Machine-learning estimates, not calculations

We ran estimated HSE06 on the oxygen vacancy paired with a F_i interstitial in monoclinic ZrO2 (remark: shallow levels aren't counted) and found that its energy of the +2/+1 transition above the valence band top is 0.55 eV.

We ran ML-estimated HSE06 on the -1 state of Nb_Zn with a neighbouring V_Zn in zinc-blende ZnS and found that its migration enthalpy is 1.7 eV.

When the V_Ge-Cr_i pair in zinc-blende SiGe (F-43m) (an ordered alloy) is calculated with ML-HSE06, the binding energy for v_Ge(-1) + Cr_i(+1) → v_Ge–Cr_i(0) is 2.52 eV.

We ran ML-estimated HSE06 on interstitial O beside Zn on the Ca site in CaF2 (Fm-3m) (remark: shallow levels aren't counted) and found that its transition level above valence band (0/-1) is 4.12 eV.

When the nearest-neighbour pair of one Mg atom in place of a host Si atom and the Fe-on-Si substitution in β-Si3N4 is calculated with surrogate HSE06 (remark: shallow levels aren't counted), the thermodynamic charge transition level (-3/-4) from the valence band is 4.93 eV.

We ran estimated HSE06 on a complex of the Cu_i defect and one W atom in place of a host In atom at nearest-neighbour separation in In0.5Ga0.5As, with In and Ga in alternate (001) planes (the real alloy is mostly random) and found that its complex binding energy with E_F at the conduction band's bottom is 0.03 eV.

When Cd on Ge's site next to interstitial K in diamond-cubic Ge is calculated with ML-HSE06, the binding energy for Cd_Ge(-2) + K_i(+1) → Cd_Ge–K_i(-1) is 0.72 eV.

We ran ML-predicted HSE06 on the Sb interstitial carrying total charge +1 in GeO2 (P42/mnm) (rutile) and found that its activation energy for migration is 1.16 eV.

When the Ti-on-In substitution and the P_In substitutional defect on neighbouring sites in bixbyite In2O3 (Ia-3) is calculated with ML-HSE06, the complex binding energy for total charge +1 is 0.37 eV.

We ran ML-predicted HSE06 on the V_B-F_i complex in cubic BAs and found that its E_B (neutral) is 2.74 eV.

When S on the O sublattice with the In_Be substitutional defect as its nearest neighbour in wurtzite BeO is calculated with ML-predicted HSE06 (remark: shallow levels aren't counted), the transition level above valence band (-1/-3) is 9.17 eV.

When diffusing Pt interstitials with charge 0 in anatase TiO2 is calculated with surrogate r2SCAN, the energy barrier for diffusion (excluding formation) is 1.15 eV.

We ran estimated HSE06 on a nearest-neighbor pair of a C_i interstitial and O substituting for Cu in cuprite Cu2O and found that its binding energy of the +1 complex is 3.72 eV.

When the Y-on-Ga substitution and Fe at a site normally held by Ga side by side in wurtzite GaN is calculated with estimated HSE06, the binding energy of the 0 complex is 0.07 eV.

When Si occupying one Al site with Sr at a site normally held by Al as its nearest neighbour in corundum (Al2O3) is calculated with surrogate HSE06 (remark: shallow levels aren't counted), the ε(0/-2) − E_V is 7.34 eV.

When the Sr_Si-V_O pair in alpha-quartz SiO2 is calculated with ML-estimated HSE06, the neutral binding energy is 5.84 eV.

When interstitial Mn next to interstitial O in crystalline InGaZnO4, with Ga and Zn ordered in rows is calculated with surrogate HSE06, the neutral binding energy is 1.63 eV.

We ran ML-estimated r2SCAN on interstitial titanium diffusion in ZnSe (F-43m) (zinc-blende, charge +2) and found that its migration barrier is 1.22 eV.

When the 1NN complex of a single Lu atom replacing Hf with Li at a site normally held by Hf in monoclinic HfO2 is calculated with ML-HSE06, the binding energy of the +1 complex is 0.88 eV.

We ran estimated HSE06 on an aluminum atom occupying a lanthanum site next to a Cl_O substitution in hexagonal La2O3 (P-3m1) (remark: shallow levels aren't counted) and found that its +1/0 level relative to the VBM is 4.85 eV.

When a V_Hf vacancy beside substitutional tungsten on the silicon sublattice in hafnon, HfSiO4 is calculated with ML-HSE06, the binding energy of the complex formed via W_Si(+2) + v_Hf(+1) → W_Si–v_Hf(+3) is -0.06 eV.

We ran surrogate HSE06 on the As_Mg-Cr_i pair in periclase (MgO) (remark: shallow levels aren't counted) and found that its +5/+4 charge-state transition energy above the VBM is 1.36 eV.

When F migration by the interstitial mechanism in NiSi (Pnma) (orthorhombic) is calculated with surrogate r2SCAN, the energy barrier for diffusion (excluding formation) is 0.74 eV.

When Hf replacing a W atom paired with P at a Se site in bulk 2H-WSe2 is calculated with ML-predicted HSE06, the Fermi-level-dependent binding energy at the valence band's top is 0.27 eV.

When diffusing Br interstitials in charge state -1 in YOF (R-3m) (rhombohedral) is calculated with estimated HSE06, the migration barrier is 1.24 eV.

We ran ML-r2SCAN on interstitial Ca diffusion in LaAlO3 (R-3c) (rhombohedral, charge +2) and found that its diffusion barrier is 1.49 eV.

When O substituting for As paired with Mo substituting for Ga at nearest-neighbour distance in zinc-blende GaAs is calculated with estimated HSE06, the E_B (neutral) is 1.15 eV.

When a Cd_B substitution beside C substituting for N in hexagonal BN is calculated with ML-HSE06 (remark: shallow levels aren't counted), the thermodynamic 0/-1 level above the valence band is 2.51 eV.

We ran ML-predicted HSE06 on the first-neighbour pair formed by the Li-on-Mo substitution and an empty Mo lattice site in molybdenite (MoS2) (P63/mmc) and found that its binding energy when E_F lies at the valence band's top is 2.1 eV.

We ran ML-estimated HSE06 on I on Te's site next to Si on Te's site in zinc-blende CdTe (F-43m) and found that its energy lowering upon pairing, I_Te(+1) + Si_Te(0) → I_Te–Si_Te(+1) is 0.25 eV.

We ran surrogate HSE06 on one F atom in place of a host C atom next to Y on the C sublattice in 4H-SiC and found that its energy released by the reaction F_C(+3) + Y_C(+1) → F_C–Y_C(+4) is 0.67 eV.

We ran ML-estimated HSE06 on a Li_i interstitial beside interstitial Cr in β-Ga2O3 and found that its neutral binding energy is 0.3 eV.